Approximate values from a learned model (not simulated directly):

When melt-quenched amorphous Si27Sb13Te37Se23 is calculated with ML-r2SCAN+rVV10 (remark: a learned potential made the glass), the modulus of elasticity in tension is 16.8 GPa.

We ran ML-r2SCAN+rVV10 on amorphous Mo64Nb30Ti6 oxide (remark: a learned potential made the glass) and found that its modulus of elasticity in tension is 47.0 GPa.

When melt-quenched amorphous 30.7Ta2O5·58.8SiO2·10.5GeO2 is calculated with ML-r2SCAN+rVV10 (remark: a learned potential made the glass), the modulus of elasticity in tension is 72 GPa.

We ran ML-r2SCAN+rVV10 on melt-quenched amorphous 37.1La2O3·36.4HfO2·14.4Al2O3·12.1TiO2 (remark: a learned potential made the glass) and found that its modulus of elasticity in tension is 100 GPa.

When melt-quenched amorphous 45.5Al2O3·26.9SiO2·23.9BaO·3.7Ta2O5 is calculated with ML-r2SCAN+rVV10 (remark: a learned potential made the glass), the modulus of elasticity in tension is 88 GPa.

When melt-quenched amorphous La0.58B0.32Si0.1O1.07N0.32 is calculated with ML-r2SCAN+rVV10 (remark: a learned potential made the glass), the modulus of elasticity in tension is 75 GPa.

When melt-quenched amorphous Ge20Sb14Se66 is calculated with ML-r2SCAN+rVV10 (remark: a learned potential made the glass), the modulus of elasticity in tension is 15.9 GPa.

When amorphous Zn43Si25Sb22Hf10 oxide is calculated with ML-r2SCAN+rVV10 (remark: a learned potential made the glass), the modulus of elasticity in tension is 91 GPa.

We ran ML-r2SCAN+rVV10 on melt-quenched amorphous W44Al19B6N31 (2.898 g/cm3) (remark: a learned potential made the glass) and found that its modulus of elasticity in tension is 318 GPa.

When melt-quenched amorphous 72Al2O3·15Na2O·13P2O5 is calculated with ML-r2SCAN+rVV10 (remark: a learned potential made the glass), the modulus of elasticity in tension is 104 GPa.

We ran ML-r2SCAN+rVV10 on melt-quenched amorphous 49.5ZrO2·45.3GeO2·5.3Sc2O3 (remark: a learned potential made the glass) and found that its modulus of elasticity in tension is 104 GPa.

We ran ML-r2SCAN+rVV10 on melt-quenched amorphous 87.6SiO2·9.6P2O5·2.8Al2O3 (remark: a learned potential made the glass) and found that its modulus of elasticity in tension is 64 GPa.